Surrogate-model predictions

At the ML-estimated HSE06 level, a Ca atom occupying a Hf site next to Fe at a Hf site in polar orthorhombic HfO2 (remark: shallow levels aren't counted) shows a -1/-2 ionization level above the VBM of 1.4 eV. At the surrogate HSE06 level, interstitial Cu next to Y on the Zr sublattice in HfZrO4 (space group Pc) (an ordered alloy) (remark: shallow levels aren't counted) shows a location of ε(0/-2) above the valence band edge of 4.89 eV. At the surrogate HSE06 level, interstitial Ni and Li substituting for Ga on neighbouring sites in wurtzite GaN (space group P63mc) (remark: shallow levels aren't counted) shows a ε(-1/-2) above the valence band maximum of 3.18 eV.